Values estimated by a neural network for materials that may not exist (not calculations):

[ML-r2SCAN with HSE06's shift] amorphous Ti61Mn24Y15 oxynitride with 12% N (remark: a learned potential made the glass; this method failed a lab check): estimated Tauc gap energy ET = 3.57 eV
[ML-r2SCAN] La4FeRuC8 in I4/mcm, neutral C vacancy, C-rich: defect formation enthalpy ΔHf = 0.85 eV
[ML-r2SCAN+rVV10] CaFe2La3 in C2/m, #12: ωp = 1.75 eV
[ML-r2SCAN+rVV10] Mg2Si (111)/GdAlO3 (100) (remark: this method failed a lab check): interface separation energy = 1.09 J/m²
[an ML model of the study of adsorption in HSE06 (starting from r2SCAN+rVV10's structures)] Ag2FeGe in P4/mmm, #123, (001) slab: E_ads(S) from HSE06 = -0.76 eV
[ML-r2SCAN] La8O3N4 in C2/m, (100) surface: electron work function = 2.69 eV
[ML-RPBE] CaAg in Pnma, (101) surface: DFT-RPBE OH adsorption energy = -1.98 eV
[ML-r2SCAN] molybdenum containing dissolved arsenic at 600 kelvin: intergranular segregation free energy = -1.23 eV
[ML-r2SCAN] Ba3N4W in Pbca, #61: isotopically pure average lattice thermal conductivity at 300 K (r2SCAN, BTE) = 1.09 W/m-K
[ML-r2SCAN+rVV10] CuP2Rb2S7Zr in Fddd, #70: shear modulus G = 10.8 GPa
[ML-r2SCAN+rVV10 with HSE06 band edges] TbN (100) contacted by WN (10-10), coincidence cell 2 (remark: this method failed a lab check; 4f levels left out): n-type Schottky barrier height = 0.14 eV
[ML-r2SCAN] C3Co4O3Ti2 in P-3m1, #164: estimated band gap = 0.00 eV
[ML-r2SCAN] Ta17PN30 in Amm2: ΔEf = -1.20 eV/atom
[ML-r2SCAN] stack with a mixed oxide of actinium (75%) and mercury (25%) between amorphous SiO2 and amorphous HfO2 (remark: a learned potential made the glass; this method failed a lab check; the HfO2 is largely crystalline): Vt shift = -0.781 V
[ML-r2SCAN+rVV10 with HSE06 band edges] SnO (001) covered by TiAl (101): n-type Schottky barrier height = -0.25 eV
[ML-r2SCAN] a-Al2O3 covered by Ir3Zr (remark: a learned potential made the glass): unrelaxed W_sep = 2.33 J/m²
[ML-r2SCAN] Al4Zn8Ga9Co3S32 in P2/m, at 300 K: κ_lat without phonon-isotope scattering = 8.7 W/m-K
[ML-r2SCAN with HSE06 band edges] Cs2CO3 in C2/c, interstitial O (remark: further charges may be stable): (0/-) CTL above the VBM = 2.50 eV
[an ML model of a learned potential] amorphous Sb60Y32Mg8 oxide: ρ = 4.69 g/cm3
[ML-r2SCAN] CuTiZr in P4/nmm, #129: incompressibility = 122 GPa
[ML-r2SCAN+rVV10 with HSE06 band edges] R-3m PtCoO2(0001) on Cmcm InVO4(011) (remark: this method failed a lab check): n-type Schottky barrier height = 1.54 eV
[ML-r2SCAN] AlNbO3 in Pm-3m, #221: ΔEf = -2.43 eV/atom
[ML-r2SCAN] Al5Co10Fe3Ni2 in Pnma, #62: ΔEf = -0.34 eV/atom
[ML-r2SCAN] LaMg4Zn in P-62m, #189, (11-20) slab: adsorption energy E_ads of H at the r2SCAN level = -0.77 eV
[ML-r2SCAN] NiP2SrW in P2_1/c, #14: ωp = 1.97 eV
[ML-r2SCAN] Cs2Cu3F12Zr in R-3m, #166: effective mass of holes = 10.1 m0
[ML-r2SCAN] AmNbO4 in C2/c, neutral O vacancy, O-rich: defect formation enthalpy ΔHf = 5.27 eV
[ML-r2SCAN with HSE06 band edges] AgGaSiS4 in I-4, N on S's site, in the growth that favours it most (remark: further charges may be stable): ΔHf (EF = E_VBM + Eg/2) = 2.09 eV
[ML-r2SCAN+rVV10 with HSE06 band edges] Pnnm CaCl2(010) on F-43m GaP(110): valence band step from GaP to CaCl2 = -2.99 eV
[ML-r2SCAN] CrSb in Pnma, #62, Cr_Sb–Sb_Cr double antisite, charge: 0: total energy change on exchanging the positions of two nearby atoms = 3.28 eV
[ML-r2SCAN+U] Al2Ge6Lu4O21 in C2/m, #12, (010) slab, from the bulk band edges: E_vac − E_VBM = 7.46 eV
[ML-r2SCAN+rVV10 with HSE06 band edges] YAlO3 (100) covered by W (110): n-type Schottky barrier height = 2.98 eV